| Compound | Space group | System | Functional | Heat capacity weighted anharmonic linewidth percent of frequency |
|---|---|---|---|---|
| TaAlCrSn2O10 | Pm | at 300 K | ML-r2SCAN meta-GGA | 1.6 |
| LaMg2H7 | P41212 | at 300 K | ML-r2SCAN meta-GGA | 2.7 |
| K3TlPr4Te8 | R-3m | at 300 K | ML-r2SCAN+rVV10 | 2.1 |
| barium squarate | I4/mcm | at 300 K | ML-r2SCAN meta-GGA | 3.0 |
| Sr2TaMoO6 (strontium tantalum molybdenum oxide) | P2_1/c | at 300 K | ML-r2SCAN+U | 2.2 |
| MgTa6O16 (magnesium tantalum oxide) | Pmm2 | at 300 K | ML-r2SCAN meta-GGA | 4.2 |
| Cd2Zn5FeSnS9 | Cm | at 300 K | ML-r2SCAN meta-GGA | 2.2 |
| chalcopyrite silver gallium ditelluride | - | at 300 K | ML-r2SCAN+rVV10 | 3.4 |
| MgSn2ZnO4 (magnesium tin zinc oxide) | I-4 | at 300 K | ML-r2SCAN+rVV10 | 2.9 |
| LiCrTe2 (lithium chromium telluride) | R3m | at 300 K | ML-r2SCAN+rVV10 | 2.5 |
| LiNd6BiP4I2O26 | C2 | at 300 K | ML-r2SCAN meta-GGA | 3.4 |
| In2Si2S7 | Fd-3m | at 300 K | ML-r2SCAN meta-GGA | 4.2 |
| InAlK9B3As8 | C2/c | at 300 K | ML-r2SCAN+rVV10 | 4.3 |
| PdMo2GaLu2NaO12 | P2_1/c | at 300 K | ML-r2SCAN meta-GGA | 2.8 |
| Ba2Zn2Si2Cr7Sn2O22 | P-3m1 | at 300 K | ML-r2SCAN+U | 1.1 |
| calcium magnesium silicide | Pnma | at 300 K | ML-r2SCAN meta-GGA | 1.1 |
| scandium sesquitelluride | C2/m | at 300 K | ML-r2SCAN+rVV10 | 1.6 |
| MnPdPt2O6 (manganese palladium platinum oxide) | Cmmm | at 300 K | ML-r2SCAN+U | 0.8 |
| PtGa2NbBa4O10 | Pnma | at 300 K | ML-r2SCAN+U | 2.9 |
| TmSc3O6 (thulium scandium oxide) | I2_12_12_1 | at 300 K | ML-r2SCAN meta-GGA | 1.5 |
| InY7N8 (indium yttrium nitride) | Cm | at 300 K | ML-r2SCAN meta-GGA | 1.8 |
| Ga3YP4 (gallium yttrium phosphide) | P-43m | at 300 K | ML-r2SCAN meta-GGA | 1.0 |
| Ra2LaPaO6 | C2/m | at 300 K | ML-r2SCAN meta-GGA | 5.8 |